Approximate values from a learned model for materials that may not exist.

| Formula | Space group | System | Theory | Formation energy [eV] |
|---|---|---|---|---|
| SrAcZr8Te8S8 | P4/n, No. 85 | neutral vacant sulfur site, S-rich | ML-r2SCAN meta-GGA | 4.37 |
| Fe3Cu | P6_3/mmc, No. 194 | neutral vacant iron site, Fe-rich | ML-r2SCAN meta-GGA | 1.46 |